# Approximate values from a learned model for real and hypothetical materials (not first-principles results)

Crystal; Method; Remark; Work of separation [J/m2]
CuZn (110)/PbWO4 (101) (scheelite type) interface; ML-r²SCAN+rVV10; this method failed a lab check; 0.52
Fe (110)/SrMoO4 (001) (scheelite type) interface; ML-r²SCAN+rVV10; this method failed a lab check; 1.21
Sc (0001)/WSi-ended W5Si3 (110) (W5Si3 type) interface; ML-r²SCAN+rVV10; this method failed a lab check; 4.04
Co (0001)/Sr-ended SrHfO3 (101) (orthorhombic perovskite type) interface; ML-r²SCAN+rVV10; this method failed a lab check; 1.28
V(110) on Ta3N5(110) (pseudobrookite structure); ML-r²SCAN+rVV10; this method failed a lab check; 3.44
Cd (0001)/Sr-ended SrMoO3 (001) (cubic perovskite type) interface; ML-r²SCAN+rVV10; this method failed a lab check; 0.87
Cr (110)/Ta2C (01−12) (anti-CdI2 type) interface; ML-r²SCAN+rVV10; this method failed a lab check; 3.74
Cu (001)/TiO2 (110) (rutile structure) interface; ML-r²SCAN+rVV10; this method failed a lab check; 1.36
CuZn(110) on ZnTiO3(0001) (ilmenite structure); ML-r²SCAN+rVV10; this method failed a lab check; 1.05
Be (0001)/Sn-ended SrSnO3 (010) (orthorhombic perovskite type) interface; ML-r²SCAN+rVV10; this method failed a lab check; 2.08
Tl (0001)/Ta-ended Ta2N (10−11) (ε-Fe2N type) interface; ML-r²SCAN+rVV10; this method failed a lab check; 2.44
Au(111) on B-ended NbB2(0001) (aluminium diboride structure); ML-r²SCAN+rVV10; this method failed a lab check; 2.32
Cu(001) on Ca-ended CaZrO3(010) (orthorhombic perovskite structure); ML-r²SCAN+rVV10; this method failed a lab check; 1.09
Pd (111)/B-ended TiB2 (0001) (aluminium diboride type) interface; ML-r²SCAN+rVV10; this method failed a lab check; 4.51
Bi (0001)/SrO (110) (rock salt type) interface; ML-r²SCAN+rVV10; this method failed a lab check; 0.73
Mg(0001) on Ca-ended CaZrO3(010) (orthorhombic perovskite structure); ML-r²SCAN+rVV10; this method failed a lab check; 0.81
Pb (001)/MgF2 (101) (rutile type) interface; ML-r²SCAN+rVV10; this method failed a lab check; 0.27
Sr(111) on MgWO4(010) (wolframite structure); ML-r²SCAN+rVV10; this method failed a lab check; 1.15
Cu3Au (111)/AlF3 (10−10) (rhombohedral trifluoride type) interface; ML-r²SCAN+rVV10; this method failed a lab check; 0.23
Ir (001)/Nb2C (01−12) (anti-CdI2 type) interface; ML-r²SCAN+rVV10; this method failed a lab check; 5.04
Li (110)/NbSi2 (0001) (C40 type) interface; ML-r²SCAN+rVV10; this method failed a lab check; 2.01
Zn (0001)/AlN (11−20) (wurtzite type) interface; ML-r²SCAN+rVV10; this method failed a lab check; 1.16
Au (001)/ThO2 (110) (fluorite type) interface; ML-r²SCAN+rVV10; this method failed a lab check; 0.91
Sr (111)/HfC (001) (rock salt type) interface; ML-r²SCAN+rVV10; this method failed a lab check; 1.30
Ti (0001)/IrO2 (101) (rutile type) interface; ML-r²SCAN+rVV10; this method failed a lab check; 6.29
Sc (0001)/LaScO3 (100) (orthorhombic perovskite type) interface; ML-r²SCAN+rVV10; this method failed a lab check; 2.07
Ag (001)/NbN (001) (rock salt type) interface; ML-r²SCAN+rVV10; this method failed a lab check; 1.54
Na(110) on Sc2Si2O7(110) (thortveitite structure); ML-r²SCAN+rVV10; this method failed a lab check; 0.52
Cr (110)/HfSiO4 (100) (zircon type) interface; ML-r²SCAN+rVV10; this method failed a lab check; 1.45
Ir(111) on Ti-ended TiB2(0001) (aluminium diboride structure); ML-r²SCAN+rVV10; this method failed a lab check; 6.51
Cu3Au(111) on AlN(11−20) (wurtzite structure); ML-r²SCAN+rVV10; this method failed a lab check; 1.70
Bi (0001)/Sr-ended SrZrO3 (101) (orthorhombic perovskite type) interface; ML-r²SCAN+rVV10; this method failed a lab check; 0.37